Estimated by a model fitted to DFT

[ML-estimated r2SCAN+rVV10] tetragonal TeO₂(101) on a cubic RbCl(100) substrate: work of separation = 0.4 J/m²
[ML-estimated r2SCAN+rVV10] P-6m2 MoC(10-10) on Immm Rb2PtS2(011) (remark: this method failed a lab check: work of separation): work of separation = 0.7 J/m²
[ML-estimated r2SCAN+rVV10] Cr(110) bonded to thortveitite-structured Sc₂Si₂O₇(110) (remark: this method failed a lab check: a work of adhesion's change between two substrates): work of separation = 1.3 J/m²
[ML-estimated r2SCAN+rVV10] Pm-3m LaCd(111) on P6322 Ni3N(0001): work of separation = 3.1 J/m²
[ML-estimated r2SCAN+rVV10] hexagonal Os(0001) on a hexagonal Ta₂AlC(0001) substrate: work of separation = 6.2 J/m²
[ML-estimated r2SCAN+rVV10] Pm-3m TbZn(110) on P4/mmm MnIr(110): work of separation = 3.7 J/m²
[ML-estimated r2SCAN+rVV10] orthorhombic Ca₃SiO(001) on a tetragonal HgCdTe₂(100) [zincblende (110)] substrate: work of separation = 1.4 J/m²
[ML-estimated r2SCAN+rVV10] P63/mmc NiSb(10-11) on P-4m2 InGaAs2(100) [zincblende (110)] (remark: this method failed a lab check: work of separation): work of separation = 1.4 J/m²